| compound | space group | method | ionization energy [eV] |
|---|---|---|---|
| CaClKS (120) surface | Pnma | ML-DFT-r2SCAN | 4.69 |